Task: estimate the ML-r²SCAN result for Cs₆GdZr₄PaO₁₅ (Pmmn, no. 59).
Answer: m_e* 3 m_0

Q: What does ML-r²SCAN+U give for RaYFe₄S₇ (P2₁, no. 4)?
A: The m_e* is 12 m_0.